Estimates for ideal, clean interfaces

Q: What does estimated r²SCAN+rVV10 give for GaAs(100) [F4̄3m] on top of Bi₂MoO₆(100) [Pca2₁]?
A: The interface separation energy is 0.9 J/m^2.